Surrogate-model predictions for known or invented materials

With ML-r2SCAN, quasi-harmonic to first order, we obtain for ordered Sr₀.₅Ca₀.₅BiOF₃ [Pmma] an average linear CTE at 300 K (r2SCAN) of 18.6 ×10⁻⁶ K⁻¹.
With ML-r2SCAN, quasi-harmonic to first order, we obtain for Y₅RhAu₄ [P4/mmm] an average linear CTE at 300 K (r2SCAN) of 13.0 ×10⁻⁶ K⁻¹.
With ML-r2SCAN+rVV10, we obtain for WTe2 [Pmn21] a mean linear CTE at 300 K of 9.6 ×10⁻⁶ K⁻¹.
With ML-r2SCAN, quasi-harmonic to first order, we obtain for Ce4Rh4Si3 [C2/c] an average linear CTE at 300 K (r2SCAN) of 9.8 ×10⁻⁶ K⁻¹.